Estimates, from a fitted model

# ML-estimated refraction index; ML-estimated thermal conductivity λ [W/mK]
HO8SrW2: 1.94 1.94
H12La2O12Sr3: 1.67 1.62
CaFe2Br8: 2.12 1.09
DyAgS2: 2.59 1.02
CaBr2O6: 1.70 1.96
K2Mn2O12Te3: 1.85 2.81
Rb2LaIO6: 1.84 1.78
K2Mn2Cr3O12: 2.11 2.49
LiICl2: 1.90 1.00
Cs2Sr2(SO4)3: 1.56 1.06
CdSe3Zn2: 2.48 3.35
GaGdK2O12Si4: 1.61 2.02
Cl12MgSb2: 1.75 1.00
AlCsF6K2: 1.39 1.19
BaI4Zn: 1.99 0.51
Br3Cl9Dy3La: 1.86 0.72
Cu0.3Co0.7Bi2O4 (P42/mbc): 2.41 1.71
F4FeLi: 1.55 3.87
H6K4O5: 1.49 2.63
Br2H2O7Sr: 1.68 1.08
O4STe (P1, #1): 1.95 2.10
Zn0.9Cd0.1P0.06O (P6_3mc, #186): 1.98 6.1
Na2O8S2Sr: 1.55 1.48
NiRh2O4: 2.72 7.5
(NH4)2SnBr6: 1.82 1.07
CaCl3H4KO2: 1.56 1.12
CrHNaO5P: 1.73 2.82
Fe3O6Y (R-3, #148): 2.34 6.2
BaF10Hf2: 1.47 1.49
ordered Hf0.75Zr0.25O2: 2.15 4.71
C2MgO6Sr (R-3c, #167): 1.63 3.15
Ba2CdH4P2S10: 2.11 0.89